{"compound": "ScRe2/CdZnTe2(110)", "method": "ML-DFT-r2SCAN", "interface energy [J m-2]": 0.60}